Neural-network predictions for materials that may not exist:

ML-DFT-HSE06 gives Ag5BiF8 (I-4) an estimated E_gap of 3.3 eV.

ML-DFT-r2SCAN predicts that CaScCu8O10 (Cm) has an optical dielectric constant calculated with r2SCAN of 8.